Machine-learning estimates, not calculations

Within estimated r²SCAN+rVV10, Ti5Se4(110) [I4/m] covered by VIr3(100) [Pm-3m] is found to have a W_sep of 2.76 J/m^2.
X2 oxyorthosilicate-type Y2SiO5(001) covered by Ca(001) was studied in estimated r²SCAN+rVV10 (remark: this method failed a lab check: a work of adhesion's change between two substrates), where its W_sep equals 1.26 J/m^2.
Within estimated r²SCAN+rVV10, RuSb2(010) [Pnnm] covered by SrHg(110) [Pm-3m] (remark: this method failed a lab check: work of separation) is found to have a W_sep of 1.46 J/m^2.
Fd-3m LiZn(110) on I4/m Ti5Te4(100) was studied in estimated r²SCAN+rVV10, where its W_sep equals 0.81 J/m^2.
Im-3m W(100) on P4/nmm SnO(001) was studied in estimated r²SCAN+rVV10 (remark: this method failed a lab check: work of separation), where its W_sep equals 1.56 J/m^2.
ZnGa2O4(110) [Fd-3m] covered by NaBr(110) [Fm-3m] was studied in estimated r²SCAN+rVV10, where its W_sep equals 0.67 J/m^2.
Within estimated r²SCAN+rVV10, Sb2Te(0001) [P-3m1] covered by TaO2(110) [P42/mnm] is found to have a W_sep of 0.64 J/m^2.
NiGe(101) [Pnma] covered by YSi2(11-20) [P6/mmm] was studied in estimated r²SCAN+rVV10, where its W_sep equals 2.42 J/m^2.